# Surrogate-model predictions

| Crystal | Space group | Functional | Result |
|---|---|---|---|
| Nb₄RbK₃Br₃₂ | Pmma, No. 51 | ML-r2SCAN+rVV10 | predicted band gap 1.3 eV |
| RhPd₂Se₆ | C2/m, No. 12 | ML-r2SCAN+rVV10 | plasma frequency 2.6 eV |